Surrogate-model predictions

ML-r2SCAN+rVV10 predicts that C2/c BiVO4(110) on P63/mmc AgAlO2(11-20) has a work of separation of 1.09 J/m².
ML-r2SCAN+rVV10 predicts that PtSb(10-11) on top of LiH(100) (remark: this method failed a lab check: work of separation) has a work of separation of 1.26 J/m².
ML-r2SCAN+rVV10 predicts that Sr3P2O8(0001) on top of Mg4Ta2O9(0001) has a work of separation of 2.03 J/m².
ML-r2SCAN+rVV10 predicts that Fe3Al(100) on top of RbLuSe2(0001) (remark: this method failed a lab check: work of separation) has a work of separation of 0.32 J/m².
ML-r2SCAN+rVV10 predicts that P213 PdGa(110) on Im-3m Nb(110) has a work of separation of 3.55 J/m².
ML-r2SCAN+rVV10 gives AgScO2(0001) on top of PtF4(010) a work of separation of 1.29 J/m².
ML-r2SCAN+rVV10 gives Cmcm Nb2B3(010) on Pm-3m TlBr(110) (remark: this method failed a lab check: work of separation) a work of separation of 1.36 J/m².
ML-r2SCAN+rVV10 gives Hf2S(10-12) on top of Ca3VN3(001) (remark: this method failed a lab check: work of separation) a work of separation of 2.45 J/m².
ML-r2SCAN+rVV10 predicts that Gd2BiO2(001) on top of Sr4As2O(001) (remark: this method failed a lab check: work of separation) has a work of separation of 1.23 J/m².
ML-r2SCAN+rVV10 gives P213 RhSi(100) on Fm-3m Pd(111) a work of separation of 3.76 J/m².
ML-r2SCAN+rVV10 gives NdAlO3(01-12) on top of CaTiO3(010) a work of separation of 2.25 J/m².
ML-r2SCAN+rVV10 predicts that Fm-3m YP(100) on P-62m SrP(10-10) (remark: this method failed a lab check: work of separation) has a work of separation of 1.04 J/m².